A fitted model's guesses for possibly hypothetical materials (not simulated directly):

C2H3N5O2 [P212121], N diffusion via vacancies, ion charge: 3, path: the easiest by ML-r2SCAN on a learned potential's paths => migration barrier E_m 0.87 eV
SVO3 [R-3], S diffusion via vacancies, ion charge: 1, path: the easiest by ML-HSE06 on a learned potential's paths => migration barrier E_m 1.34 eV